Neural-network predictions for possibly hypothetical materials (not simulated directly):

When a (0001)-oriented PdSb2O6 surface (#162) is calculated with ML-DFT (r2SCAN), the E_vac − E_VBM is 6.4 eV.
When the (010) surface of Cu2NOF5 (Cc) is calculated with ML-DFT (r2SCAN), the E_vac − E_VBM is 7.4 eV.
When a (0001)-oriented CuSbP2Te6 surface (#148) is calculated with ML-r²SCAN+rVV10, the E_vac − E_VBM is 5.2 eV.
We ran ML-DFT (r2SCAN) on a (110)-oriented K2IrTe3O12 surface (#12) and found that its E_vac − E_VBM is 5.2 eV.
We ran ML-r²SCAN+rVV10 on a (013)-oriented CdZnHfS4 surface (#74) and found that its E_vac − E_VBM is 5.8 eV.
We ran ML-DFT (r2SCAN) on a (010)-oriented Sr3Al2O6 surface (#14) and found that its E_vac − E_VBM is 4.0 eV.
We ran ML-DFT (r2SCAN) on a (11-1)-oriented K4Co2Te2S surface (#2) and found that its E_vac − E_VBM is 2.7 eV.
We ran ML-r²SCAN+rVV10 on a (001)-oriented C15H15N3O3S surface (#2) and found that its E_vac − E_VBM is 5.3 eV.
We ran ML-r²SCAN+rVV10 on a (111)-oriented KTe15As7Pb4 surface (#216) and found that its E_vac − E_VBM is 4.8 eV.
We ran ML-DFT (r2SCAN) on a (100)-oriented Ba2P2S6 surface (#14) and found that its E_vac − E_VBM is 5.8 eV.
We ran ML-DFT (r2SCAN) on a (11-20)-oriented CaSb2O6 surface (#193) and found that its E_vac − E_VBM is 7.3 eV.
When a (001)-oriented Ca2RhSnO6 surface (#14) is calculated with ML-DFT (r2SCAN), the E_vac − E_VBM is 4.2 eV.
We ran ML-DFT (r2SCAN) on a (0001)-oriented AlS2 surface (#194) and found that its E_vac − E_VBM is 6.7 eV.
We ran ML-DFT (r2SCAN) on a (110)-oriented BaFe2S4 surface (#125) and found that its E_vac − E_VBM is 4.4 eV.
We ran ML-DFT (r2SCAN) on a (11-1)-oriented Pb2UO5 surface (#12) and found that its E_vac − E_VBM is 5.5 eV.
When a (101)-oriented KInAl2Te4 surface (#97) is calculated with ML-r²SCAN+D4, the E_vac − E_VBM is 4.9 eV.
When a (112)-oriented Rb2CS3 surface (#63) is calculated with ML-r²SCAN+rVV10, the E_vac − E_VBM is 4.3 eV.
We ran ML-r²SCAN+rVV10 on a (0001)-oriented InCrCl3 surface (#148) and found that its E_vac − E_VBM is 4.6 eV.
We ran ML-DFT (r2SCAN) on the (112) surface of Zn2GeS4 (I-42m) and found that its E_vac − E_VBM is 6.5 eV.
We ran ML-r²SCAN+U on a (001)-oriented AgNi3Y2O4(BO3)2 surface (#14) and found that its E_vac − E_VBM is 5.6 eV.
We ran ML-DFT (r2SCAN) on a (101)-oriented C7H4OBr2 surface (#11) and found that its E_vac − E_VBM is 5.9 eV.
We ran ML-r²SCAN+rVV10 on a (010)-oriented CuRe2O8 surface (#2) and found that its E_vac − E_VBM is 8.4 eV.
When a (110)-oriented Gd3Sc2Ga3O12 surface (#230) is calculated with ML-DFT (r2SCAN), the E_vac − E_VBM is 5.5 eV.
When the (10-1) surface of MoAs2Te2O10 (C2/c) is calculated with ML-r²SCAN+rVV10, the E_vac − E_VBM is 6.8 eV.